ML estimates for known or invented materials:

1. SrZrN2 (P4/nmm), Se incorporated on the N sublattice: ML-DFT-HSE06 (remark: further charges may be stable) trap level E_t − E_v (+/0) 2.23 eV
2. Ge2SiO6 (P-42_1m), O self-interstitial: ML-r2SCAN with HSE06 band edges (remark: further charges may be stable) trap level E_t − E_v (+/0) 1.08 eV